Mg3CdBr8 [R-3m]; ML-r2SCAN+rVV10 shifted to the HSE06 gap; ordinary-ray index of refraction at a wavelength of 589 nm: 1.92
CuMn8Ca2Sr6O3 [P1]; ML-DFT (r2SCAN); λ × ρ_0: 75 ×10⁻¹⁶ Ω m²